Wherever a method is named below, the value is a machine-learned estimate of what it would give, not a calculation or measurement. Some random noise has been added.

Modelling the Al_Ga-Hf_Ga complex in zinc-blende gallium arsenide with ML-predicted DFT-HSE06, one finds that the Eb (neutral defects, > 0 is attractive) is about 0.6 eV.
Density functional theory with ML-predicted DFT-HSE06 puts the Eb (neutral pair from neutral constituents, energy released on pairing) for Br on the O site paired with Ta in an interstitial position in cubic In₂O₃ at about -1.0 eV.
ML-predicted DFT-HSE06 predicts the binding energy for neutral defects (positive = bound) for an aluminum interstitial adjacent to magnesium at the zinc position in InGaZnO₄ (No. 10, an ordered alloy) to be 0.3 eV.
Within the ML-predicted DFT-HSE06 approximation, the pair binding energy for neutral defects (positive = bound) for the Pd–vacancy complex (Pd(Be)–V(O)) in bromellite (beryllium oxide) takes the value about 3.7 eV.
The short answer is that the ML-predicted DFT-HSE06 binding energy (cost of moving the two defects far apart, all species neutral) for a defect pair in 1L MoS2 with a single N atom replacing S next to the Bi_S substitutional defect is 1.0 eV.
ML-predicted DFT-HSE06 binding energy (positive if they attract) (between neutral defects) for a complex of an interstitial Zn atom and a Sb atom occupying a Sn lattice site (Zn(i)–Sb(Sn)) in rutile SnO2 (P4_2/mnm, #136): -0.2 eV.
Note on a defect pair in 1L WSe2 with Ta occupying one W site next to the Ag adatom (remark: all defects neutral): pairwise binding energy with ML-predicted DFT-HSE06 is 2.1 eV.
Entry for the Sc–Bi complex (Sc_i–Bi_O) in C-type Y2O3: ML-predicted DFT-HSE06 association energy (> 0 is attractive) for neutral pair from neutral constituents = 4.4 eV.
The table lists the ML-predicted DFT-HSE06 pairing energy (neutral pair from neutral constituents, positive = bound) for a phosphorus–tungsten defect pair (P_O–W_i) in cubic Sc2O3 as 4.0 eV.
